Crystal, Space group, Theory, Reflectivity at 633 nm [%]
TaNi3Al4, #8, ML-DFT (r2SCAN), 53
YIr4CuGa2, #123, ML-DFT (r2SCAN), 49
MgPt5Al4, #123, ML-DFT (r2SCAN), 62
Au3Ag4Ga4, #71, ML-DFT (r2SCAN), 77
Ti4WAu3, #123, ML-DFT (r2SCAN), 54
MnRuPd2Ga4, R-3m, ML-DFT (r2SCAN), 51
Ir3PdO, Cmcm, ML-DFT (r2SCAN), 67
SrCu6Bi2, #152, ML-DFT (r2SCAN), 58
BaZn45SiNiHg3, #129, ML-r2SCAN+rVV10, 78
Nb2Pt4Ga3, #64, ML-DFT (r2SCAN), 54
Hf4AuMgN2, #9, ML-DFT (r2SCAN), 53
Ac2PbSe, R-3m, ML-r2SCAN+rVV10, 33
Hg2CuTi-type Ti2MnGa, -, ML-DFT (r2SCAN), 53
Y2Sc2Ge2O, I4/mmm, ML-DFT (r2SCAN), 45
CaAu3Ga2, #12, ML-DFT (r2SCAN), 68
Y4PdTe2S, R3m, ML-DFT (r2SCAN), 30